| formula | space group | functional | shear modulus [GPa] |
|---|---|---|---|
| tetragonal potassium strontium niobium oxide KSr2Nb3O10 | P4/mmm | ML-r²SCAN | 49 |
| monoclinic lithium platinum titanium sulfide LiPtTiS4 | C2/c | ML-r2SCAN+U | 28 |
| TbFe4N | P6/mmm | ML-r²SCAN | 84 |
| trigonal barium rhodium phosphide BaRhP | P31m | ML-r2SCAN+rVV10 | 25 |